Task: estimate the ML-r2SCAN+U result for trigonal Ca2Y2ZrSiP6O18 (P3).
Answer: CBM effective mass 6.0 m_0

Task: estimate the ML-r2SCAN+U result for orthorhombic PtAu2CrO6 (Cccm).
Answer: estimated band gap E_g 0.00 eV

Q: What does ML-HSE06 with spin–orbit coupling give for the In0.25Al0.75As0.5P0.5–GaAs heterointerface on GaAs(110) (remark: this method failed a lab check)?
A: The conduction-band offset (GaAs minus In0.25Al0.75As0.5P0.5) is -0.08 eV.

Q: What does ML-DFT-r2SCAN give for orthorhombic Hf2Te (Pnma)?
A: The electron-phonon resistivity at 300 K is 86 micro-ohm cm.

Task: estimate the ML-DFT-r2SCAN result for tetragonal ZnFe2Ag2GeTeSe6 (P-42m).
Answer: static dielectric constant κ 12.4

Task: estimate the ML-DFT-r2SCAN result for a (100)-oriented orthorhombic SrPdIn4 surface (Cmcm).
Answer: surface energy γ 0.75 J m⁻²

Q: What does ML-r2SCAN+rVV10 with HSE06 band edges give for a Sb vacancy (V_Sb) in trigonal Sb3AsS6 (P-3m1) (remark: further charges may be stable)?
A: The (1−/0) acceptor level above the valence band is 0.21 eV.

Task: estimate the ML-r2SCAN+U result for orthorhombic Lu4GaTe3 (Cmmm).
Answer: G 39.0 GPa

Task: estimate the ML-r2SCAN+rVV10 result for Ir (001) bonded to YAlO3 (100) (remark: this method failed a lab check).
Answer: separation work 1.83 J m⁻²

Q: What does ML-DFT-r2SCAN give for Al4SnO8 (C2/m) (remark: without LO-TO splitting)?
A: The ω_max(Γ) is 887 cm^-1.

Q: What does ML-DFT-r2SCAN give for a (001)-oriented tetragonal Li4Pr2BeSiO8 surface (P-42m)?
A: The surface energy γ is 1.12 J m⁻².

Q: What does ML-DFT-HSE06 give for cubic CsAlO2 (Fd-3m)?
A: The estimated band gap E_g is 5.95 eV.